## KGaCl$_4$ (Pnma)
ML-r²SCAN+rVV10 results
hole mass: 4.8 m_e